Estimates, from a fitted model

# ML-estimated Young's modulus E [GPa]; ML-estimated volume modulus [GPa]
Cu0.61Ni0.39: 165 156
TmS8Mo6: 124 104
Y0.9Ho2.1SbO7: 227 172
Ga2O11Si4: 86 49.0
Al3NdRu: 150 106
Hf3Si0.89Ge0.11C2: 312 192
Ce2Zr2O7: 217 167
Ta0.94V0.06C: 513 344
Dy3Nb0.37Sb0.63O7: 203 153
ordered Ca0.75Sr1.25Ge: 51 35.4
Hf4N: 205 150
CoSbSe: 181 112
Hf4GaC3: 311 191
Zr0.88W0.12C: 417 235
Ni0.19Cr0.81: 247 181
CdNi2Tm2: 101 87
Ba3P2Se7: 38.6 31.0
Al3O2: 199 130
Ga3Ni2.5Pd2.5: 151 161
HgSb: 46.8 40.0
Nb4.02Ru8.98: 266 276
Ti5Si1.2Ge1.8: 226 135
TiS0.08O1.92: 210 187
Mg0.95In0.05: 48.8 36.6